CsCaLa2Br6 in P1 by ML-r2SCAN+rVV10 → estimated band gap 0.4 eV
MgCd2As6O18 in #166 by ML-r2SCAN+rVV10 → estimated band gap 2.8 eV
CaCu3Sn2 in #115 by ML-r2SCAN → estimated band gap 0.0 eV
Ba6Ta6Al3In2Ni4Ge in #44 by ML-r2SCAN → estimated band gap 0.0 eV
TaCrNi in #38 by ML-r2SCAN → estimated band gap 0.0 eV
Sr3Y2P4 in #12 by ML-r2SCAN → estimated band gap 0.3 eV
LaVIn2Pd8Pt in #7 by ML-r2SCAN → estimated band gap 0.0 eV
SrLa28Zr14V21Mo2O12 in Pm by ML-r2SCAN → estimated band gap 0.0 eV
CaLa2Zr3Cd3Os4 in I4mm by ML-r2SCAN → estimated band gap 0.0 eV
YVS2 in #194 by ML-r2SCAN → estimated band gap 0.0 eV
SrLuGaSiO6 in #14 by ML-r2SCAN → estimated band gap 4.6 eV
Ca2AlPO6 in #99 by ML-r2SCAN → estimated band gap 4.2 eV